Estimated by a model fitted to DFT

Q: What does surrogate r2SCAN+rVV10 give for Fd-3m HfW2(111) on R-3m Sr3V2O8(0001) (remark: this method failed a lab check: work of separation)?
A: The W_sep is 1.98 J/m2.

Task: estimate the surrogate r2SCAN+rVV10 result for Fm-3m Th(100) on Fm-3m BaO(100) (remark: this method failed a lab check: work of separation).
Answer: W_sep 0.99 J/m2

Task: estimate the surrogate r2SCAN+rVV10 result for the MnAl(001) [P4/mmm]/LaRh(111) [Cmcm] interface.
Answer: W_sep 2.58 J/m2

Q: What does surrogate r2SCAN+rVV10 give for MoN(10−11) with a Cu3Au(111) overlayer (remark: this method has passed no lab check, and failed one on pairs that react)?
A: The W_sep is 2.76 J/m2.